# Values estimated by a neural network for known or invented materials (not calculations)

- TaMn7Ni8As8 (tantalum manganese nickel arsenide) (Pm): ML-r2SCAN mean phonon frequency 174 cm-1
- YPdGe (Pnma): ML-r2SCAN mean phonon frequency 136 cm-1
- NdIr2P2 (neodymium iridium phosphide) (I4/mmm): ML-r2SCAN mean phonon frequency 198 cm-1
- Tl6B3Te3AsSe10 (Fdd2): ML-r2SCAN+rVV10 mean phonon frequency 161 cm-1
- VMoO3 (vanadium molybdenum oxide) (R-3): ML-r2SCAN+U+rVV10 mean phonon frequency 375 cm-1
- CaGe7Pb21I2O41 (P31m): ML-r2SCAN mean phonon frequency 286 cm-1
- Ce-Cu-Al compound CeCu2Al (Fm-3m): ML-r2SCAN mean phonon frequency 133 cm-1
- La6MoO12 (lanthanum molybdenum oxide) (R-3): ML-r2SCAN mean phonon frequency 285 cm-1
- GeAs2Se4 (R3m): ML-r2SCAN+rVV10 mean phonon frequency 124 cm-1
- monazite-type SmPO4: ML-r2SCAN mean phonon frequency 474 cm-1
- GaZn(AsZn4) (Cc): ML-r2SCAN+U mean phonon frequency 130 cm-1
- Rb2ZnTe2 (rubidium zinc telluride) (Ibam): ML-r2SCAN+rVV10 mean phonon frequency 89 cm-1
- CsC2O3N2H3 (P21/m): ML-r2SCAN mean phonon frequency 902 cm-1
- Sr3CaCu4Te8 (Cmc21): ML-r2SCAN+rVV10 mean phonon frequency 106 cm-1
- Rb4As2S5 (Cm): ML-r2SCAN mean phonon frequency 143 cm-1
- ZnAl2SeS3 (P1): ML-r2SCAN mean phonon frequency 249 cm-1
- Ag2RhScO4 (P-3m1): ML-r2SCAN+U mean phonon frequency 333 cm-1
- LaVTe4 (lanthanum vanadium telluride) (I41/a): ML-r2SCAN mean phonon frequency 114 cm-1
- Cs2PaF7 (cesium protactinium fluoride) (C2/c): ML-r2SCAN mean phonon frequency 207 cm-1
- K3BaCr2Cl2O8 (Pbcm): ML-r2SCAN+U mean phonon frequency 308 cm-1
- Sn3GeO5 (P21): ML-r2SCAN mean phonon frequency 293 cm-1
- Zn3Te2S (Cc): ML-r2SCAN+rVV10 mean phonon frequency 155 cm-1
- NaV(NO4)2 (C2/m): ML-r2SCAN+U mean phonon frequency 525 cm-1
- Sc-Ti-Ru compound ScTiRu2 (Fm-3m): ML-r2SCAN mean phonon frequency 199 cm-1
- CsYSiS4 (P21): ML-r2SCAN mean phonon frequency 221 cm-1
- Dy2SiO4Se (Pbcm): ML-r2SCAN mean phonon frequency 369 cm-1
- K2ErUGa2Br6Cl6 (P-31c): ML-r2SCAN+U mean phonon frequency 111 cm-1
- CaVO2(PO4) (P21/c): ML-r2SCAN mean phonon frequency 463 cm-1
- Cd(NH3)F2 (Cm): ML-r2SCAN mean phonon frequency 896 cm-1
- Sr6InGa2Bi3S15 (P-1): ML-r2SCAN+rVV10 mean phonon frequency 171 cm-1
- MnTiIrLa6 (P42nm): ML-r2SCAN+U mean phonon frequency 89 cm-1
- K2PtO2 (potassium platinum oxide) (Immm): ML-r2SCAN mean phonon frequency 244 cm-1